Surrogate-model predictions

crystal; theory; remark; work of separation [J/m²]
cubic Cu(110)/trigonal SrZn2As2(0001) junction; estimated r²SCAN+rVV10; this method failed a lab check: work of separation; 2.17
P63/mmc Nb2GaC(0001) on Fd-3m LaNi2(100); estimated r²SCAN+rVV10; -; 3.96
rhombohedral PtCoO2(01-12)/monoclinic LaVO4(011) junction; estimated r²SCAN+rVV10; this method failed a lab check: work of separation; 0.8
cubic Co2FeAl(111)/hexagonal InN(10-10) junction; estimated r²SCAN+rVV10; this method failed a lab check: work of separation; 2.57
NiAl(110) bonded to TiO2(110) (rutile type); estimated r²SCAN+rVV10; this method failed a lab check: a work of adhesion's change between two substrates; 1.32
Fd-3m C(110) on P-3m1 CaMg2N2(0001); estimated r²SCAN+rVV10; -; 1.26
I-42d CaGeN2(001) on P21/c Pb2O3(10-1); estimated r²SCAN+rVV10; -; 1.58
NiAl(110) bonded to C(110) (diamond type); estimated r²SCAN+rVV10; this method failed its lab check; 3.75
cubic LaCd(110)/cubic FeCo(110) junction; estimated r²SCAN+rVV10; -; 3.04
rhombohedral InSe(0001)/tetragonal Mg2NF(001) junction; estimated r²SCAN+rVV10; -; 0.36
tetragonal Pt2Si(112)/trigonal La2O3(01-11) junction; estimated r²SCAN+rVV10; this method failed a lab check: work of separation; 1.14
P63/mmc TiSe(10-10) on Pm-3m TiRe(110); estimated r²SCAN+rVV10; -; 3.07